Estimates for ideal, clean interfaces

- LaZn (110)/AlP (100) interface: ML-predicted r2SCAN+rVV10 (remark: this method failed a lab check: work of separation) work of separation 2.2 J m⁻²